compound, symmetry, system, functional, surface energy [J/m²]
KNaLaNbO5, P4/nmm, (101) surface, ML-r²SCAN, 0.66
RhBa2O4(1 1 0), I4/mmm, -, ML-r²SCAN, 0.85
BiCuBa(10-10), P63/mmc, -, ML-r²SCAN, 0.65
Al3SbTe3(5 1 1), Cm, -, ML-r2SCAN+rVV10, 0.55
VSc2N3(0001), P-3m1, -, ML-r2SCAN+rVV10, 3.05
KRb2Cl3(0 1 2), Pnma, -, ML-r2SCAN+rVV10, 0.28
MgEuH4(3 1 0), Cmc21, -, ML-r²SCAN, 0.56
V2CaO6(1 1 0), Pbam, -, ML-r2SCAN+U+rVV10, 0.60
La40Mg5Co18Rh12, R-3, (01-12) surface, ML-r²SCAN, 0.83
Hg2GeSe4(1 0 3), I-4, -, ML-r2SCAN+rVV10, 0.49
ordered PuTi3Si0.5Ge0.5(1 1 4), I4/mcm, -, ML-r²SCAN, 1.75
TiAcCsS4(2 0 -1), P21/m, -, ML-r²SCAN, 0.23